A fitted model's guesses for real and hypothetical materials (not first-principles results):

## AlGa$_{2}$O$_{4}$ in Imma, orthorhombic, (1110) facet
ML-r2SCAN results
E$_{surf}$: 0.8 J m-2